Machine-learning estimates, not calculations

According to ML-r2SCAN+rVV10, Pm-3m FeNi3(111) on P-3m1 TiTe2(0001) has a work of separation of 1.48 J/m².

At the ML-r2SCAN+rVV10 level, hexagonal YB2(10-11) on a tetragonal Ca4Sb2O(001) substrate (remark: this method failed a lab check: work of separation) shows a work of separation of 1.01 J/m².

At the ML-r2SCAN+rVV10 level, Fm-3m Ni(100) on C2/m CuAl(10-1) shows a work of separation of 4.14 J/m².

According to ML-r2SCAN+rVV10, Pm-3m NbO(100) on Fm-3m Pb(110) has a work of separation of 2.03 J/m².

At the ML-r2SCAN+rVV10 level, hexagonal BeO(11-20) on a cuprite Cu2O(110) substrate shows a work of separation of 0.94 J/m².

At the ML-r2SCAN+rVV10 level, tetragonal BaTe3(100) on a tetragonal AgAlSe2(110) substrate shows a work of separation of 0.42 J/m².

At the ML-r2SCAN+rVV10 level, cubic TaIr3(111) on a L12 Ni3Si(111) substrate shows a work of separation of 4.76 J/m².

At the ML-r2SCAN+rVV10 level, tetragonal YB4(110) on a bcc Na(100) substrate shows a work of separation of 1.72 J/m².

At the ML-r2SCAN+rVV10 level, 1T-PdTe2(0001) on an orthorhombic ZrPtGe(001) substrate shows a work of separation of 1.71 J/m².

According to ML-r2SCAN+rVV10, I-42d CuGaTe2(110) on F-43m ZrCoBi(110) has a work of separation of 1.9 J/m².

At the ML-r2SCAN+rVV10 level, orthorhombic YGe(001) on a rock-salt ThSe(100) substrate shows a work of separation of 1.12 J/m².

According to ML-r2SCAN+rVV10, Pm-3m RuAl(110) on R-3m KLaTe2(10-14) (remark: this method failed a lab check: work of separation) has a work of separation of 1.35 J/m².

According to ML-r2SCAN+rVV10, hexagonal Hf5Ge3(10-10) on a tetragonal SmSF(001) substrate (remark: this method failed a lab check: work of separation) has a work of separation of 2.37 J/m².

According to ML-r2SCAN+rVV10, Fm-3m YH2(111) on P63/mmc Ti3Al(10-10) has a work of separation of 2.19 J/m².

According to ML-r2SCAN+rVV10, P21/m TaSe3(10-2) on P6/mmm MgB2(10-10) has a work of separation of 1.49 J/m².

According to ML-r2SCAN+rVV10, hexagonal Ru2B3(10-12) on an orthorhombic LaRh(010) substrate has a work of separation of 2.97 J/m².

According to ML-r2SCAN+rVV10, orthorhombic Ag2BaSnS4(001) on a zinc-blende ZnTe(110) substrate has a work of separation of 0.32 J/m².

At the ML-r2SCAN+rVV10 level, Y-ended aluminium diboride-structured YB2(0001) covered by Li(110) (remark: this method has passed no lab check, and failed one on pairs that react) shows a work of separation of 1.4 J/m².

At the ML-r2SCAN+rVV10 level, R-3m HgIn(10-14) on Pm-3m LaPd3(100) shows a work of separation of 2.78 J/m².

At the ML-r2SCAN+rVV10 level, hexagonal Hf(0001) on a hexagonal LiPd(10-10) substrate shows a work of separation of 4.15 J/m².

According to ML-r2SCAN+rVV10, Pm-3m MgAg(100) on I4/mmm Bi2O2Se(112) (remark: this method failed a lab check: work of separation) has a work of separation of 1.6 J/m².

At the ML-r2SCAN+rVV10 level, MnP-structured NiGe(011) covered by CuZn(110) (remark: this method has passed no lab check, and failed one on pairs that react) shows a work of separation of 2.34 J/m².

According to ML-r2SCAN+rVV10, cubic TiIr3(100) on a cubic YMg(100) substrate has a work of separation of 4.65 J/m².

At the ML-r2SCAN+rVV10 level, Pnnm PtGe2(010) on R3m BaTiO3(11-20) (remark: this method failed a lab check: work of separation) shows a work of separation of 1.11 J/m².